Machine-learning estimates, not calculations

BaS3 (100)/Se (10-10) interface
functional: ML-predicted r²SCAN+rVV10
work of separation: 0.32 J/m²

Al (100)/LaRh2 (110) interface
functional: ML-predicted r²SCAN+rVV10
work of separation: 3.54 J/m²

TaIr3 (100)/Ir (110) interface
functional: ML-predicted r²SCAN+rVV10
work of separation: 6.14 J/m²

Pm-3m YMg(100) on Pbam Y4C5(010)
functional: ML-predicted r²SCAN+rVV10
work of separation: 2.97 J/m²